{"compound": "orthorhombic BaI2 (001) grown on palmierite-type Sr3V2O8 (01-12)", "method": "ML-r2SCAN+rVV10 with HSE06 band edges", "valence offset (film less substrate) [eV]": 1.92}
{"compound": "MnPtSO6", "space_group": "P-31c", "method": "ML-PBEsol+U", "static dielectric constant": 12.1}
{"compound": "AgMgAl4", "space_group": "P6/mmm", "method": "ML-r2SCAN meta-GGA", "shear modulus [GPa]": 31.2}
{"compound": "intermetallic Cs2MgIn4", "space_group": "Amm2", "system": "(0 1 0)-oriented surface", "method": "ML-r2SCAN meta-GGA", "work function [eV]": 2.20}
{"compound": "Ca2Cd2TeSe3", "space_group": "Cm", "system": "temperature: 300", "method": "ML-r2SCAN+rVV10", "mean lattice thermal conductivity with one isotope of each element at 300 K by the Boltzmann equation in r2SCAN [W/(m K)]": 1.49}
{"compound": "La3CCl5", "space_group": "P-1", "method": "ML-HSE06 hybrid DFT", "estimated band gap [eV]": 1.30}
{"compound": "Sr2OBrH", "space_group": "C2/m", "method": "ML-r2SCAN meta-GGA", "hole mass [m_e]": 8.8}
{"compound": "melt-quenched amorphous Y0.44Si0.29La0.27OxNy (N/(N+O) = 0.08)", "method": "ML-r2SCAN meta-GGA", "remark": "a learned potential made the glass", "estimated gap with tail states [eV]": 3.68}
{"compound": "Cr3Bi2Br12Cl2", "space_group": "R-3m", "system": "T/K = 300", "method": "ML-r2SCAN+U+rVV10", "isotopically pure lattice thermal conductivity [W/(m K)]": 0.69}
{"compound": "Ge (100) contacted by Mn5Si3", "method": "ML-r2SCAN with HSE06 band edges", "remark": "this method failed a lab check", "electron barrier [eV]": 0.53}
{"compound": "indium scandium titanium nitride InScTi2N4", "space_group": "Imma", "system": "neutral N vacancy (V_N), nitrogen chemical potential at its upper limit", "method": "ML-r2SCAN meta-GGA", "formation energy [eV]": 1.52}
{"compound": "nickel zinc germanide Ni5ZnGe3", "space_group": "P63/mcm", "method": "ML-r2SCAN meta-GGA", "estimated band gap [eV]": 0.00}
{"compound": "GaAs–GaAs0.4375P0.5625 heterointerface, pseudomorphic on GaP(001)", "method": "ML-HSE06 with spin–orbit coupling", "remark": "this method failed a lab check", "electron barrier from the first layer into the second [eV]": 0.09}
{"compound": "β-Al1.5In0.5O3–β-Al0.75Ga1.25O3 heterointerface, pseudomorphic on β-AlGaO3(−201)", "method": "an ML model of a dielectric-dependent hybrid with spin–orbit coupling", "remark": "this method failed a lab check", "electron barrier from the first layer into the second [eV]": -0.31}
{"compound": "hafnium phosphide Hf2P", "space_group": "Fddd", "system": "(0 1 3)-oriented surface", "method": "ML-r2SCAN meta-GGA", "work function [eV]": 3.88}
{"compound": "yttrium vanadium oxide YVO3", "space_group": "Pmn21", "method": "ML-HSE06 hybrid DFT", "electronic permittivity": 4.72}
{"compound": "intermetallic Mg2Zn11", "space_group": "Pm-3", "method": "ML-r2SCAN meta-GGA", "formation energy [eV per atom]": -0.06}
{"compound": "melt-quenched amorphous As26Ga8Ge33Se33", "method": "an ML model of a learned potential", "density [g/cm³]": 4.74}
{"compound": "thallium neodymium iodide TlNdI4", "space_group": "C2/c", "method": "ML-r2SCAN+U", "bulk modulus [GPa]": 12.2}
{"compound": "SrTaF7", "space_group": "P21/m", "system": "O on F's site", "method": "ML-HSE06 hybrid DFT", "remark": "further charges may be stable", "transition level above valence band (0/-1) [eV]": 3.73}
{"compound": "ordered Sn0.5Ge0.5Te", "space_group": "R3m", "system": "(01-18)-oriented surface", "method": "ML-r2SCAN meta-GGA", "surface energy [J/m²]": 0.22}
{"compound": "amorphous Se88Ta12 oxynitride with 23% N", "method": "an ML model of a learned potential", "density [g/cm³]": 4.30}
{"compound": "SrSc3Cu3TcO12", "space_group": "P-1", "method": "ML-r2SCAN meta-GGA", "electronic permittivity": 7.36}
{"compound": "cation-ordered rock-salt Li3NbO4 (100) grown on tetragonal AlInP2 (112) [zincblende (110)]", "method": "ML-r2SCAN+rVV10 with HSE06 band edges", "valence offset (film less substrate) [eV]": -2.83}
{"compound": "perovskite LaRhO3 (110) on rhombohedral Ba2NF (01-12), fit 3", "method": "ML-r2SCAN+rVV10", "remark": "this method failed a lab check", "work of separation [J/m²]": 1.88}
{"compound": "amorphous Al50Zr35Ta15 oxide", "method": "ML-r2SCAN+rVV10", "remark": "a learned potential made the glass", "density [g/cm³]": 5.06}
{"compound": "Na3GeTe3", "space_group": "P21/c", "method": "ML-r2SCAN+rVV10", "hole mass [m_e]": 1.22}
{"compound": "melt-quenched amorphous Sb32Te68", "method": "ML-r2SCAN with HSE06's shift", "remark": "a learned potential made the glass; this method failed a lab check", "estimated Tauc gap [eV]": 0.59}
{"compound": "melt-quenched amorphous Ta0.41Hf0.26Al0.22Nb0.11O2.15", "method": "ML-r2SCAN meta-GGA", "remark": "a learned potential made the glass", "static dielectric constant": 16.1}
{"compound": "gallium iridium selenide GaIrSe3", "space_group": "R-3", "method": "ML-HSE06 hybrid DFT", "estimated band gap [eV]": 0.94}
{"compound": "6H SiC (0001)B on hexagonal Dy (0001), fit 2", "method": "ML-r2SCAN+rVV10", "remark": "this method failed a lab check", "work of separation [J/m²]": 4.70}
{"compound": "Cr in W at 750 K", "method": "ML-r2SCAN meta-GGA", "free energy of segregation to grain boundaries [eV]": -0.59}